* amorphous Ge19Sb3Se18Te60: ML-HSE (remark: a learned potential made the glass) estimated band gap Eg excluding band-tail states 1.42 eV